# Machine-learning estimates for known or invented materials (not calculations)

compound & symmetry & system & method & remark & result \\
\hline
As$_{4}$Pd$_{2}$Se$_{4}$S$_{7}$O & Cm & calculated at 300 K & ML-r²SCAN+rVV10 & - & isotope-pure lattice thermal conductivity (LTC) 1.54 W/m·K \\
Mg$_{2}$NF(001) [I4$_{1}$/amd]/Th$_{3}$P$_{4}$(100) [I-43d] heterojunction & - & - & ML-r²SCAN+rVV10 with HSE06 band edges & - & ΔE$_{v}$ (Mg$_{2}$NF relative to Th$_{3}$P$_{4}$) -1.53 eV \\
Sr$_{2}$CoNbO$_{6}$ & Pcca & - & ML-r²SCAN+U & - & conduction-band effective mass 0.90 m_e \\
CsSbTe$_{2}$ & R-3m & - & ML-HSE06+D3 & - & ε(0) 52.6 \\
Mn2Cr5SbO12 & P-1 & (001) surface & ML-r²SCAN+U & - & surface energy 1.27 J m-2 \\
3C-SiC(001)–YNi$_{3}$ interface & - & - & ML-r²SCAN with HSE06 band edges & this method failed a lab check & Φ$_{Bn}$ 0.53 eV \\
SrWO$_{4}$(112) [I4$_{1}$/a]/Cu$_{3}$PSe$_{4}$(010) [Pmn2$_{1}$] stack & - & - & ML-r²SCAN+rVV10 & this method failed a lab check & W$_{sep}$ 0.52 J m-2 \\
AgHCO$_{3}$ & P2$_{1}$/m & - & ML-r²SCAN+rVV10 & - & estimated electronic band gap 2.49 eV \\